Values estimated by a neural network (not simulated directly):

Crystal	Symmetry	Functional	ε_inf
F6 Gd3 N1	P-1	ML-HSE06	2.94